Machine-learning estimates, not calculations

[ML-HSE06] hexagonal BN, substitutional Ga on the B site next to the Cl_i defect (remark: shallow levels aren't counted): +1/-1 ionization level above the VBM = 3.22 eV
[ML-HSE06] hexagonal GaN, Li_i-Ni_i pair (remark: shallow levels aren't counted): thermodynamic +2/+1 level above the valence band = 1.31 eV
[ML-r2SCAN] garnet Y3Al5O12, I(O) diffusing via V(O), q = +1: migration enthalpy = 3.87 eV
[surrogate HSE06] bixbyite In2O3, Hf_In-Re_In pair: pair binding energy (Hf_In(+1) + Re_In(+4) → Hf_In–Re_In(+5)) = -1.31 eV